Estimates from a network trained on simulations for real and hypothetical materials:

Task: estimate the ML-r2SCAN result for La3BSb (Pm-3m).
Answer: Poisson's coefficient ν 0.239

Q: What does ML-r²SCAN+rVV10 give for MgBe2S3 (Cc)?
A: The Poisson's coefficient ν is 0.275.

Task: estimate the ML-r2SCAN result for PdCu3Al2Ba3 (P4_2/mmc).
Answer: Poisson's coefficient ν 0.314

Q: What does ML-r2SCAN give for SrNb2O11P2 (R3m)?
A: The Poisson's coefficient ν is 0.277.

Task: estimate the ML-r2SCAN result for MgV8Ga2 (C2/m).
Answer: Poisson's coefficient ν 0.264

Task: estimate the ML-r2SCAN result for Si2Ge3Bi6Mo8Pt18 (I4mm).
Answer: Poisson's coefficient ν 0.327

Task: estimate the ML-r2SCAN result for TiScN (P3m1).
Answer: Poisson's coefficient ν 0.315

Task: estimate the ML-r2SCAN result for MnMgDyO6 (P-1).
Answer: Poisson's coefficient ν 0.311